Estimates from a network trained on simulations for known or invented materials (not calculations).

We ran ML-HSEsol on tetragonal MgSb2Sn [I-42d, No. 122] and found that its ε_inf is 11.3.
We ran ML-r²SCAN on cubic HfMg6O8 [Fm-3m, No. 225] and found that its high-frequency dielectric constant ε∞ (r2SCAN) is 3.14.
When BaPr2CoS5 [I4/mcm] is calculated with ML-r2SCAN and r2SCAN+rVV10, the ε_inf is 7.05.
When trigonal CsCu3S2 [P-3m1, No. 164] is calculated with ML-HSE, the ε_inf is 4.39.
When monoclinic HfLi2MoO6 [Pc, No. 7] is calculated with ML-HSE06, on the structure from r2SCANh, the high-frequency dielectric constant (HSE06) is 4.52.
We ran ML-r²SCAN on Ag4SiP8 [I41/a] and found that its ε_inf is 12.3.
We ran ML-HSE06, on the structure from r2SCANh on tetragonal La2O10Sr3Te2 [P-4m2, No. 115] and found that its high-frequency dielectric constant (HSE06) is 3.88.
We ran ML-r2SCAN+U and HSE06 on monoclinic CuFe4MgO8 [P2/m, No. 10] and found that its ε_inf is 4.95.
We ran ML-r²SCAN on orthorhombic magnesium silicon arsenide [Pna2_1, No. 33] and found that its ε_inf is 8.6.
We ran ML-r2SCAN and HSE06 on triclinic F8IrNa2Pd [P-1, No. 2] and found that its ε_inf is 2.43.
When monoclinic magnesium pyroborate [P2_1/c, No. 14] is calculated with ML-HSE, the ε_inf is 2.60.
When Tb2SnS4 [P2/m] is calculated with ML-HSE, the ε_inf is 7.05.